Learned estimates of DFT results.

ML-r2SCAN gives Cu$_{3}$W$_{2}$O$_{8}$(OH)$_{2}$ in P$\bar{1}$, no. 2 (at a temperature of 300 K) a frequency at which the normalised accumulated lattice thermal conductivity reaches 50% of 42.9 cm⁻¹. ML-r²SCAN+rVV10 shifted to the HSE06 gap gives C$_{7}$H$_{8}$O$_{3}$Se in P2$_{1}$2$_{1}$2$_{1}$, no. 19 an estimated absorption onset relative to the band gap of 0.055 eV. ML-r2SCAN predicts that Ca$_{2}$AuPt$_{3}$Ge$_{4}$ (calcium gold platinum germanide) in P$\bar{4}$m2, no. 115 has a smallest intraband plasma frequency of 3.05 eV. ML-r²SCAN+rVV10 with HSE06 band edges predicts that a niobium ditelluride (201̄)/barium hexafluorostannate (112̄0) stack (remark: this method failed a lab check) has a p-type Schottky barrier of 6.15 eV. ML-r2SCAN gives BaMgCr2O8 in R-3 (at 300 K) a thermal diffusivity of the lattice of 0.90 mm²/s. ML-r²SCAN+rVV10 gives zinc thiochromite in Fd$\bar{3}$m, no. 227 (at a temperature of 300 K) a percent of lattice heat conduction due to interband phonon tunneling of 1.5. ML-r2SCAN gives Pt$_{2}$PSi in P2$_{1}$/m, no. 11 a wavelength of the dip in reflectivity of 606 nm. ML-r²SCAN+rVV10 predicts that Tl2SiS4 in P-1 has a conduction-band density-of-states effective mass of 1.14 mₑ. ML-r²SCAN+rVV10 predicts that AlSb$_{3}$ (aluminum antimonide) in P6$_{3}$mc, no. 186 has a mean atomic volume of 32.8 Å3/atom. ML-r2SCAN predicts that the W-Ga compound W$_{5}$Ga in Cmmm, no. 65 has an ε$_{2}$ at 3 eV excluding the intraband (Drude) term of 22.3. ML-r²SCAN+rVV10 predicts that RbPaP$_{2}$ (rubidium protactinium phosphide) in R$\bar{3}$m, no. 166 has an energy of cohesion of 4.72 eV atom⁻¹. ML-r²SCAN + spin-orbit coupling gives Ge$_{8}$Te$_{7}$As$_{8}$Se in P31m, no. 157 a valence-band spin-splitting coefficient α of 0.5314 eV Å.